A fitted model's guesses (not calculations)

tetragonal AlDySb₂ [#115], T/K = 300; ML-r²SCAN+rVV10; median group velocity of heat-carrying phonons 1.79 km s⁻¹